Estimates for ideal, clean interfaces

ML-predicted r²SCAN+rVV10 run on ZrPtGe(001) grown on TbZn(111) finished: work of separation = 3.42 J/m²
ML-predicted r²SCAN+rVV10 run on cubic TaN(100) grown on Ru2Si(010) finished: work of separation = 3.48 J/m²
ML-predicted r²SCAN+rVV10 run on Sr2TiO4(110) grown on CdBr2(0001) finished: work of separation = 0.28 J/m²
ML-predicted r²SCAN+rVV10 run on Cu(100) grown on Y3TaO7(100) (remark: this method failed a lab check: work of separation) finished: work of separation = 0.84 J/m²
ML-predicted r²SCAN+rVV10 run on YMg(100) grown on Ag(110) finished: work of separation = 2.48 J/m²
ML-predicted r²SCAN+rVV10 run on Zr3AlN(001) grown on 4H SiC(10-10) (remark: this method failed a lab check: work of separation) finished: work of separation = 3.55 J/m²
ML-predicted r²SCAN+rVV10 run on Fe4N(111) grown on SrSi6N8(010) (remark: this method failed a lab check: work of separation) finished: work of separation = 3.18 J/m²
ML-predicted r²SCAN+rVV10 run on BeS(110) grown on LiAlSi(110) finished: work of separation = 0.38 J/m²
ML-predicted r²SCAN+rVV10 run on HoMg(110) grown on GdNbO4(010) (remark: this method failed a lab check: work of separation) finished: work of separation = 1.57 J/m²
ML-predicted r²SCAN+rVV10 run on film of Ag(111) on rock salt-type TaC(110) (remark: this method has passed no lab check, and failed one on pairs that react) finished: work of separation = 2.76 J/m²
ML-predicted r²SCAN+rVV10 run on I-42d MgGeP2(001) on P63/mmc SrCuAs(10-10) finished: work of separation = 1.44 J/m²
ML-predicted r²SCAN+rVV10 run on Nb2AlC(0001) grown on Pd(111) finished: work of separation = 5.51 J/m²
ML-predicted r²SCAN+rVV10 run on P21/c XeF3(11-1) on I4/mmm Ba2ZrO4(001) finished: work of separation = 0.95 J/m²
ML-predicted r²SCAN+rVV10 run on Ti3AlC(110) grown on InGaP2(112) [zincblende (110)] (remark: this method failed a lab check: work of separation) finished: work of separation = 3.11 J/m²
ML-predicted r²SCAN+rVV10 run on monoclinic MoO2(010) grown on 4H SiC(11-20) (remark: this method failed a lab check: work of separation) finished: work of separation = 3.18 J/m²
ML-predicted r²SCAN+rVV10 run on Y2C3(110) grown on ZrTe3(001) finished: work of separation = 1.83 J/m²